Surrogate-model predictions

* cubic InAs(110)/rhombohedral GaF3(10-14) junction: ML-r²SCAN+rVV10 separation work 0.75 J m-2
* cubic Ir(110)/orthorhombic perovskite NaMgF3(001) junction: ML-r²SCAN+rVV10 (remark: this method failed a lab check: work of separation) separation work 0.9 J m-2
* P42/mnm Ti2N(110) on P63/mmc NbSe2(0001): ML-r²SCAN+rVV10 separation work 3.05 J m-2
* hexagonal Hf2S(10-12)/cubic LaTe(100) junction: ML-r²SCAN+rVV10 separation work 1.6 J m-2
* sodalite-type Ca4Al6O13(100)/cubic CaS(100) junction: ML-r²SCAN+rVV10 separation work 0.84 J m-2
* TaN(10-10) [P-62m]/hexagonal perovskite Ba5Ta4O15(0001) junction: ML-r²SCAN+rVV10 (remark: this method failed a lab check: work of separation) separation work 2.53 J m-2
* tetragonal TaMoN(001)/tetragonal TaTe4(100) junction: ML-r²SCAN+rVV10 separation work 1.01 J m-2
* cubic NiAl(110)/tetragonal CuAlSe2(101) junction: ML-r²SCAN+rVV10 (remark: this method failed a lab check: work of separation) separation work 1.2 J m-2
* tetragonal Ta2Se(001)/orthorhombic KO(111) junction: ML-r²SCAN+rVV10 (remark: this method failed a lab check: work of separation) separation work 0.3 J m-2
* monoclinic TaSb2(20-1)/orthorhombic YGe(111) junction: ML-r²SCAN+rVV10 separation work 1.49 J m-2
* Fm-3m DyH2(110) on P21/c TaON(100): ML-r²SCAN+rVV10 (remark: this method failed a lab check: work of separation) separation work 1.73 J m-2
* Pbcn Mo2C(010) on Fm-3m PrH2(111): ML-r²SCAN+rVV10 separation work 2.95 J m-2
* I-42d MgSiAs2(100) on R-3 CaSnO3(01-12): ML-r²SCAN+rVV10 separation work 1.69 J m-2
* cubic Nb3Pt(110)/orthorhombic Cu2SnTe3(010) junction: ML-r²SCAN+rVV10 separation work 2.45 J m-2
* cubic MgPd(100)/L10 MnPt(001) junction: ML-r²SCAN+rVV10 separation work 3.29 J m-2
* orthorhombic Ni3B(001)/orthorhombic Ba2ZnAs2(110) junction: ML-r²SCAN+rVV10 (remark: this method failed a lab check: work of separation) separation work 1.57 J m-2